compound & method & remark & p-type barrier height [eV] \\
\hline
CaGe on InP(001) & ML-r2SCAN with HSE06 band edges & this method failed a lab check & 1.29 \\
NbNi3 on GaP(001) & ML-r2SCAN with HSE06 band edges & this method failed a lab check & 1.05 \\
Nb6C5 on 4H-SiC(0001) & ML-r2SCAN with HSE06 band edges & this method failed a lab check & 2.35 \\
interface between ScIr and Ge(111) & ML-r2SCAN with HSE06 band edges & this method failed a lab check & 0.28 \\
interface between Hf2Si and AlGaN2(0001) & ML-r2SCAN with HSE06 band edges & this method failed a lab check & 3.20 \\
interface between IrO2 and Si(111) & ML-r2SCAN with HSE06 band edges & this method failed a lab check & 0.59 \\
interface between HfN and AlSb(001) & ML-r2SCAN with HSE06 band edges & this method failed a lab check & 0.48 \\
AuCu3 on ZnSe(110) & ML-r2SCAN with HSE06 band edges & this method failed a lab check & 1.22 \\
interface between GdB2 and SiGe(100) & ML-r2SCAN with HSE06 band edges & this method failed a lab check; 4f levels left out & 0.50 \\
interface between Mo8P5 and GaN(0001) & ML-r2SCAN with HSE06 band edges & this method failed a lab check & 2.41 \\
interface between IrTe2 and AlGaAs2(001) & ML-r2SCAN with HSE06 band edges & this method failed a lab check & 0.62 \\
YGa2 on AlGaN2(10-10) & ML-r2SCAN with HSE06 band edges & this method failed a lab check & 2.51 \\
interface between TiIr3 and Ga2AsP(001) & ML-r2SCAN with HSE06 band edges & this method failed a lab check & 0.83 \\
interface between Pt3Ga and GaAs(100) & ML-r2SCAN with HSE06 band edges & this method failed a lab check & 0.50 \\
ZrNi2Ga on Ga2AsSb(001) & ML-r2SCAN with HSE06 band edges & this method failed a lab check & 0.40 \\
interface between Sc5Si3 and Si(100), with Hf segregation & ML-r2SCAN with HSE06 band edges & this method failed a lab check & 0.95 \\